# Approximate values from a learned model for materials that may not exist (not first-principles results)

| Compound | Functional | Valence band lineup (GeTe measured from RuSb₂) [eV] |
|---|---|---|
| cubic GeTe(100)/RuSb₂(110) stack | ML-r²SCAN+rVV10 with HSE06 band edges | 0.68 |